We used a machine-learned model to estimate what the named method would give for every value below; these are not calculations or measurements. Some random noise has been added.

System: one Ga atom in place of a host Si atom at the interface of NbPtSi on Si(001) (remark: an idealized interface); functional: ML-estimated r2SCAN; best-site segregation energy (interface minus semiconductor interior): about -0.78 eV.
Within the ML-estimated r2SCAN+rVV10 approximation, the relaxed work of separation (impurity left on the energetically preferred surface) for Sn(100) bonded to rock salt-type ZrN(110) with 9.6 N atoms per square nanometre in between (remark: this method has passed no lab check, and failed one on pairs that react) takes the value 1.48 J/m2.
For the work of separation (relaxed separated slabs minus the joined interface, per unit area, with the impurity on its preferred side) of an overlayer of Ir(001) on Fe2P-type Pd2Si(10-11) with 6.3 atoms of Mg per square nanometre at the buried interface (remark: not checked against measurements), ML-estimated r2SCAN yields 2.65 J/m².
For a system consisting of the nearest-neighbour configuration of an extra Au atom between lattice sites and substitutional Cr on the Ca site in CaF2 (Fm-3m), the ML-estimated HSE06 pair binding energy (energy of the isolated neutral defects minus that of the neutral pair) is 4.80 eV.
Going by ML-estimated HSE06, the complex binding energy (sum of the two neutral formation energies minus that of the neutral pair) for a single Mn interstitial and P substituting for Zn on neighbouring sites in zinc-blende ZnTe should be 2.3 eV.
